Estimated by a model fitted to DFT

Task: estimate the ML-hybrid DFT (HSE06) result for B_Hf–F_O in o-hafnia (Pca2_1, no. 29) (remark: shallow levels aren't counted).
Answer: (-4/-3) thermodynamic transition level above the valence band edge 5.64 eV

Task: estimate the estimated hybrid DFT (HSE06) result for Li_Si–Sn_Si in alpha-quartz silicon dioxide (remark: shallow levels aren't counted).
Answer: (-1/0) thermodynamic transition level above the valence band edge 2.03 eV